H at an interstitial site (H_i) in MgSiO3 (C2/c) (in the growth environment that most promotes this defect) was studied in ML-r2SCAN with HSE06 band edges (remark: further charges may be stable), where its formation energy with Fermi level at valence band top (charge +1) equals -1.98 eV.
Within ML-r2SCAN with HSE06 band edges, vanadium substituting for Hf in ordered Hf0.75Zr0.25O2 (P1) (in the growth environment that most promotes this defect) (remark: further charges may be stable) is found to have a formation energy with Fermi level at valence band top (charge +1) of -1.00 eV.
The Sr vacancy (VSr) in SrSiO3 (R-3m) (in the growth environment that most promotes this defect) was studied in ML-r2SCAN with HSE06 band edges (remark: further charges may be stable), where its formation energy with Fermi level at valence band top (charge +1) equals 3.57 eV.
Within ML-r2SCAN with HSE06 band edges, Cl on O's site in MgBe3O4 (Cm) (in the growth that favours it most) (remark: further charges may be stable) is found to have a formation energy with Fermi level at valence band top (charge +1) of -2.34 eV.
Cr substituting for Si (CrSi) in Ba2Si3O8 (P21) (in the growth environment that most promotes this defect) was studied in ML-r2SCAN with HSE06 band edges (remark: further charges may be stable), where its formation energy with Fermi level at valence band top (charge +1) equals -0.88 eV.
Nb vacancy in Ra5Nb4O15 (P-3m1) (in the growth that favours it most) was studied in ML-r2SCAN with HSE06 band edges (remark: further charges may be stable), where its formation energy with Fermi level at valence band top (charge +1) equals 2.80 eV.
F substituting for O (FO) in Ti3ZrPb4O12 (I4mm) (in the growth environment that most promotes this defect) was studied in ML-r2SCAN with HSE06 band edges (remark: further charges may be stable), where its formation energy with Fermi level at valence band top (charge +1) equals -1.76 eV.
Within ML-r2SCAN with HSE06 band edges, Ce on the Ge site in CeLu3Ge7Rh3O25 (P-1, No. 2) (in the growth that favours it most) (remark: further charges may be stable) is found to have a formation energy with Fermi level at valence band top (charge +1) of 1.14 eV.
Within ML-r2SCAN with HSE06 band edges, Sn substituting for Ga (SnGa) in GaN (P63mc) (in the growth environment that most promotes this defect) (remark: further charges may be stable) is found to have a formation energy with Fermi level at valence band top (charge +1) of -0.30 eV.
F substituting for Te (FTe) in Ag2GeTe2S (Cmc21) (in the growth environment that most promotes this defect) was studied in ML-r2SCAN+rVV10 with HSE06 band edges (remark: further charges may be stable), where its formation energy with Fermi level at valence band top (charge +1) equals 0.83 eV.
Within ML-r2SCAN with HSE06 band edges, a Sc-on-Sn antisite (ScSn) in Sn3Sc4O12 (P1) (in the growth environment that most promotes this defect) (remark: further charges may be stable) is found to have a formation energy with Fermi level at valence band top (charge +1) of 0.79 eV.
Within ML-r2SCAN+rVV10 with HSE06 band edges, a Br self-interstitial (Br_i) in NdOBr (P4/nmm) (in the growth environment that most promotes this defect) (remark: further charges may be stable) is found to have a formation energy with Fermi level at valence band top (charge +1) of 2.99 eV.
Within ML-r2SCAN with HSE06 band edges, B on C's site in Al4C2SeS (I-4) (in the growth that favours it most) (remark: further charges may be stable) is found to have a formation energy with Fermi level at valence band top (charge +1) of 1.29 eV.
Within ML-r2SCAN with HSE06 band edges, interstitial H in Sr2CrN3 (P-1) (in the growth that favours it most) (remark: further charges may be stable) is found to have a formation energy with Fermi level at valence band top (charge +1) of -0.08 eV.
The O vacancy (VO) in Bi8Ge5O24C (I-4) (in the growth environment that most promotes this defect) was studied in ML-r2SCAN with HSE06 band edges (remark: further charges may be stable), where its formation energy with Fermi level at valence band top (charge +1) equals -0.78 eV.
N substituting for S (NS) in YSF (P4/nmm) (in the growth environment that most promotes this defect) was studied in ML-r2SCAN with HSE06 band edges (remark: further charges may be stable), where its formation energy with Fermi level at valence band top (charge +1) equals 1.77 eV.